According to ML-r²SCAN, a (310)-oriented surface of CoMn₂Ge [Imm2] has a surface formation energy of 1.41 J/m².
According to ML-r²SCAN, a (010)-oriented surface of ordered CaZn₀.₈₇₅Cd₀.₁₂₅O₂ [Cm] has a surface formation energy of 1.25 J/m².
At the ML-r²SCAN level, a (110)-oriented surface of Rh₄B₃ [C2/c] shows a surface formation energy of 2.03 J/m².
According to ML-r²SCAN, the (210) surface of La2Mg4TaNbN8 [I-42m] has a surface formation energy of 1.56 J/m².